Machine-learning estimates for real and hypothetical materials (not simulated directly)

- Sr2HfSiO6 in Fm-3m, at 300 K: ML-DFT-r2SCAN κph 9 W m⁻¹ K⁻¹
- GaPtZr6 in #123: ML-DFT-r2SCAN D_calc 8.2 g/cm³
- P4/nmm AgLaOS(001) on P42/mnm SnO2(100), fit 3: ML-r²SCAN+rVV10 with HSE06 band edges Ec(AgLaOS) - Ec(SnO2) 2.6 eV
- Ti2In3Mg4Ga in P-4m2: ML-DFT-r2SCAN imaginary dielectric function ε2 (interband only) at 5 eV 6.3